# ML estimates for real and hypothetical materials (not first-principles results)

1. trigonal Na14Mg2S9 (space group P-3, no. 147), P_S center: an ML model of the study of a defect (r2SCAN+rVV10, against HSE06's band edges) (remark: further charges may be stable) defect formation energy E_f (E_F at midgap, most favorable chemical potentials) 1.2 eV